cubic Cs2F6Fe in Fm-3m, cubic, (111) slab, from the bulk band edges by ML-HSE06 => ionization potential 8.24 eV